Estimated by a model fitted to DFT

P6_3/mmc Ru (10-10)/Fm-3m SrF2 (110) / estimated r²SCAN+rVV10 (remark: this method failed a lab check: work of separation) / work of separation W_sep: 0.7 J/m²
P4/mmm MnGa(001) on Fm-3m BaTe(100) / estimated r²SCAN+rVV10 (remark: this method failed a lab check: work of separation) / work of separation W_sep: 0.89 J/m²